Estimates, from a fitted model

Columns: ML-estimated band gap E_g [eV]; ML-estimated energy of formation [eV per atom]; ML-estimated bulk modulus [GPa]
Sn0.56Cu3Sb0.44S4 (space group I-42m) is 0.91 -0.36 71
AgZnGaSe1.2S1.8 is 2.28 -0.72 63
Ba3Al2P4 is 1.78 -1.2 46.0
Ba2ZrTe2S2 (space group I4/mmm) is 0.87 -2.0 49.2
GaP0.97As0.03 is 2.22 -0.52 86
CsLuZnTe3 (space group Cmcm) is 1.78 -1.2 21.2
Dy0.6Tm1.4Ge2O7 is 5.25 -2.9 148
Tl6Cu(SeO5)2 is 2.31 -0.9 38.0